Predictions of a model fitted to DFT (not simulated directly):

compound, functional, remark, predicted Tauc gap [eV]
non-crystalline Al0.78Ta0.13Zr0.05Sc0.04O1.66, ML-r²SCAN with HSE06's shift, a learned potential made the glass; this method failed a lab check, 5.21